ML estimates (not simulated directly):

1. Fe9Ga3V4Ta8 (R-3m, rhombohedral): ML-r²SCAN optical dielectric constant (real part, 633 nm) 2
2. Rh2Ir2Sn3AlNb2 (P4/mmm, tetragonal): ML-r²SCAN optical dielectric constant (real part, 633 nm) 7
3. HgNb2Sn (P4mm): ML-r²SCAN optical dielectric constant (real part, 633 nm) 6
4. Li4La3ZrTe8 (P-3m1): ML-r²SCAN optical dielectric constant (real part, 633 nm) 10